Estimated by a model fitted to DFT

With ML-HSE06, we obtain for a complex of a Hf vacancy and a Co interstitial in monoclinic HfO2 a neutral-state association energy of 6.86 eV.